Estimated by a model fitted to DFT

We ran surrogate r²SCAN+rVV10 on P6/mmm BaAg5(11-21) on Fm-3m K2Pt(110) (remark: this method failed a lab check: work of separation) and found that its work of separation (WoS) is 0.98 J m⁻².